Surrogate-model predictions

Within estimated HSE06, Y on the Mg sublattice with the O vacancy as its nearest neighbour in MgO [Fm-3m] is found to have a defect-pair binding energy for Y_Mg(0) + v_O(0) + e⁻ → Y_Mg–v_O(-1) of 0.95 eV.

Within ML-HSE06, Be substituting for Ce and As on the O sublattice on neighbouring sites in fluorite CeO2 is found to have a binding energy (positive if they attract) (As_O(+5) + Be_Ce(-2) → As_O–Be_Ce(+3)) of 4.32 eV.

A Nb atom occupying a Ca site next to interstitial O in CaF2 [Fm-3m] was studied in surrogate HSE06, where its E_B (neutral) equals 5.34 eV.

Within ML-HSE06, Sn at a Si site paired with a Cr atom at an interstitial site in β-Si3N4 is found to have a binding energy (positive if they attract) (between neutral defects) of 0.85 eV.

Within ML-estimated HSE06, P on Hf's site next to interstitial F in hafnon, HfSiO4 is found to have a binding energy with the Fermi level at the valence band's top of 0.45 eV.

Ca on In's site next to interstitial F in bixbyite In2O3 [Ia-3] was studied in estimated HSE06, where its binding energy of the -2 complex equals -0.02 eV.

Within ML-HSE06, a single Cu interstitial with substitutional B on the Al site as its nearest neighbour in α-Al2O3 is found to have a binding energy for B_Al(-1) + Cu_i(+1) → B_Al–Cu_i(0) of 2.34 eV.

The 1NN complex of a single Se atom replacing O with a single Be vacancy in α-BeO was studied in estimated HSE06, where its fixed-charge binding energy (q = +1) equals 5.09 eV.

Within ML-predicted HSE06, the Al-on-Zr substitution paired with In on the Zr sublattice at nearest-neighbour distance in monoclinic ZrO2 is found to have a complex binding energy for total charge -2 of 0.02 eV.

The 1NN complex of the B_Hf substitutional defect with the P_Hf substitutional defect in monoclinic HfO2 was studied in ML-estimated HSE06, where its binding energy (positive if they attract) (B_Hf(-1) + P_Hf(-1) → B_Hf–P_Hf(-2)) equals 0.72 eV.

The Be_Si-Nb_Si pair in sinoite (Si2N2O) was studied in ML-estimated HSE06, where its energy lowering upon pairing, Be_Si(0) + Nb_Si(+1) → Be_Si–Nb_Si(+1) equals 0.71 eV.

The Al_Zn substitutional defect and the Zn-on-O substitution on neighbouring sites in InGaZnO4 [P2/m] (an ordered alloy) was studied in surrogate HSE06, where its binding energy evaluated at mid-gap equals -0.81 eV.

A single H interstitial next to Al occupying one Si site in α-quartz SiO2 [P3221] was studied in estimated HSE06, where its binding energy with the Fermi level at mid-gap equals 1.68 eV.

Within ML-predicted HSE06, Si on As's site next to interstitial N in ZB GaAs is found to have a binding energy (positive if they attract) (Si_As(-1) + N_i(0) → Si_As–N_i(-1)) of 0.4 eV.

Within ML-estimated HSE06, Ta on Al's site next to Y on Al's site in wurtzite AlN is found to have a complex binding energy, Ta_Al(+2) + Y_Al(0) → Ta_Al–Y_Al(+2) of 0.11 eV.

In at a site normally held by Hf next to In occupying one Hf site in HfZrO4 [Pc] (an ordered alloy) was studied in ML-estimated HSE06, where its binding energy at E_F = the host's own trapped hole's level equals 0.65 eV.